crystal  symmetry  system  theory  remark  E(0/−) - E$_{VBM}$ [eV]
Ba$_{2}$MgBiSb  Cmc2$_{1}$  substitutional cobalt impurity at the magnesium site  ML-r2SCAN+rVV10 with HSE06 band edges  further charges may be stable  0.7
CuIn$_{3}$Sb$_{2}$Te$_{2}$  P$\bar{4}$m2  indium on the antimony site  ML-HSE06  further charges may be stable  0.2
SrCuSeF  P4/nmm  substitutional lanthanum impurity at the strontium site  ML-DD-RSH-CAM  further charges may be stable  3.2
KBi$_{2}$AgS$_{4}$  Cmc2$_{1}$  potassium vacancy defect  ML-DD-RSH-CAM  further charges may be stable  0.0
Cu$_{2}$ZnSiSe$_{2}$S$_{2}$  C2  substitutional phosphorus impurity at the silicon site  ML-HSE06  further charges may be stable  1.5
PtTi$_{2}$O$_{6}$  Cmmm  substitutional nickel impurity at the platinum site  ML-r2SCAN with HSE06 band edges  further charges may be stable  0.5
Sr2GeO4  Fddd  Ag on Ge's site  ML-HSE06  further charges may be stable  2.2
HgSi$_{2}$O$_{2}$N$_{2}$  Pbcn  mercury vacancy defect  ML-DD-RSH-CAM  further charges may be stable  1.9
AgCaGaTe3  Cm  N on Te's site  ML-r2SCAN+rVV10 with HSE06 band edges  further charges may be stable  0.0
o-hafnium oxide  Pca2$_{1}$  substitutional lanthanum impurity at the hafnium site  ML-r2SCAN with HSE06 band edges  further charges may be stable  0.8
BaZr4(PO4)6  R-3  Al on Zr's site  ML-r2SCAN with HSE06 band edges  further charges may be stable  1.7
SbAsP$_{2}$  P1  substitutional tin impurity at the phosphorus site  ML-HSE06  further charges may be stable  0.0
Na$_{3}$MnRh$_{2}$S$_{6}$  C2/m  sodium on the sulfur site  ML-r2SCAN+rVV10 with HSE06 band edges  further charges may be stable  1.0
NiMo$_{2}$W$_{2}$S$_{8}$  C2/c  substitutional fluorine impurity at the sulfur site  ML-r2SCAN+rVV10 with HSE06 band edges  further charges may be stable  1.2
Ag$_{2}$In$_{2}$Te$_{3}$S  C2  silver vacancy defect  ML-r2SCAN+rVV10 with HSE06 band edges  further charges may be stable  0.0
Nb$_{2}$Se$_{9}$  P$\bar{1}$  interstitial hydrogen atom  ML-HSE06  further charges may be stable  0.6
ScTaS$_{4}$  I4$_{1}$/amd  substitutional iron impurity at the scandium site  ML-HSE06  further charges may be stable  0.8
Al$_{4}$SiO$_{8}$  C2/m  substitutional phosphorus impurity at the silicon site  ML-r2SCAN with HSE06 band edges  further charges may be stable  5.0
indium arsenide  F$\bar{4}$3m  indium on the arsenic site  ML-HSE06  further charges may be stable  0.5
zinc tetraphosphide  P4$_{1}$2$_{1}$2  substitutional carbon impurity at the phosphorus site  ML-DD-RSH-CAM  further charges may be stable  0.3
GeS2  P42/nmc  Ti on Ge's site  ML-r2SCAN+rVV10 with HSE06 band edges  further charges may be stable  1.8
Bi$_{3}$O$_{5}$  P$\bar{1}$  substitutional antimony impurity at the oxygen site  ML-HSE06  further charges may be stable  1.4
Fe$_{5}$SeO$_{4}$  I$\bar{4}$m2  selenium vacancy defect  ML-DD-RSH-CAM  further charges may be stable  2.1
CaBi$_{2}$O$_{4}$  C2/c  substitutional tin impurity at the bismuth site  ML-r2SCAN with HSE06 band edges  further charges may be stable  1.9